According to ML-r²SCAN+rVV10, amorphous Ge53Ga7Se40 (remark: a learned potential made the glass) has a formation energy per atom (E_form) of -0.10 eV atom⁻¹.
According to ML-r²SCAN+rVV10, P4/nmm LaOCl(001) on Fd-3m Bi2Sn2O7(110) (remark: this method failed a lab check) has a separation work of 0.33 J/m2.
According to ML-r²SCAN+rVV10 with HSE06 band edges, GaAs(111)A grown on cubic CuI(110) has an Ev(GaAs) - Ev(CuI) of 0.30 eV.
At the ML-DD-RSH-CAM level, a Zr dopant on a Lu site in monoclinic Lu₂Ti₄O₁₁ (space group C2/c) (remark: further charges may be stable) shows an acceptor level (0/-1) above Ev of 5.44 eV.
According to ML-r2SCAN, W₃Cr deposited on HfO₂ (remark: a learned potential made the glass) has an unrelaxed W_sep of 2.97 J/m2.
At the ML-r2SCAN level, the neutral Dy vacancy in orthorhombic DyReB₄ (space group Pbam) (Dy-rich) shows an E_form of 5.17 eV.
According to ML-r2SCAN, amorphous Fe71Co13Y9P7 (remark: a learned potential made the glass) has a density ρ of 7.08 g cm⁻³.
At the ML-r2SCAN level, the (0001) surface of CsSc2Al3Au6 (space group P6/mmm) shows a surface energy of 0.35 J/m2.